formula, symmetry, theory, remark, κ_min [W/mK]
SrY6Zn9Cu2Si4, Pm, ML-r2SCAN, "probably metallic, and in good metals electrons carry most of the heat", 0.84
Y2Co3In, "P-3m1, #164", ML-r2SCAN, "probably metallic, and in good metals electrons carry most of the heat", 0.782
RuSeF2, "Immm, #71", ML-r2SCAN+rVV10, -, 0.751
NpPd2Ge2, "I4/mmm, #139", ML-r2SCAN, "probably metallic, and in good metals electrons carry most of the heat", 0.634
Zr4Sc6Mn10Ru3, "P6_3/mcm, #193", ML-r2SCAN, "probably metallic, and in good metals electrons carry most of the heat", 0.92
Zr3Ni2PdZnAl2, "Amm2, #38", ML-r2SCAN, "probably metallic, and in good metals electrons carry most of the heat", 0.99
Ga3Te4, "P-31m, #162", ML-r2SCAN+rVV10, "probably metallic, and in good metals electrons carry most of the heat", 0.349
CaLu2O4, "Fd-3m, #227", ML-r2SCAN, -, 0.98
Ti2Co2Sn, "Cmmm, #65", ML-r2SCAN, "probably metallic, and in good metals electrons carry most of the heat", 1.02
MnCuAu2, "Pmmm, #47", ML-r2SCAN, "probably metallic, and in good metals electrons carry most of the heat", 0.606
antifluorite Na2Te, -, ML-r2SCAN+rVV10, -, 0.428
YNiRhB2C, I-4m2, ML-r2SCAN, "probably metallic, and in good metals electrons carry most of the heat", 1.54
Ag2AuInF6, "C2/m, #12", ML-r2SCAN, -, 0.531
V4CuNi3P8, "Pmc2_1, #26", ML-r2SCAN, "probably metallic, and in good metals electrons carry most of the heat", 1.60
Ir5Sn6, "Immm, #71", ML-r2SCAN, "probably metallic, and in good metals electrons carry most of the heat", 0.700
SrNi(CO3)2, P-1, ML-r2SCAN+U, -, 1.32